Properties predicted by machine learning for materials that may not exist (not calculations)

Calculations on a (130)-oriented surface of K6LaSb3 (space group No. 71) with ML-DFT (r2SCAN) yield an ionization potential (IP) of 2.29 eV.
Calculations on Al0.6875Ga0.3125P/In0.125Al0.625Ga0.25P on GaAs(001) with ML-HSE06 with spin–orbit coupling (remark: this method failed a lab check) yield a conduction-band edge of In0.125Al0.625Ga0.25P above that of Al0.6875Ga0.3125P of 0.08 eV.
With ML-DFT (r2SCAN), we obtain for a (111)-oriented surface of ScCu2In (space group No. 225) a surface energy per unit area of 1.58 J m⁻².
With ML-DFT (r2SCAN), we obtain for the NbPtSi/Ga2AsSb (110) interface an interfacial energy of 1.04 J m⁻².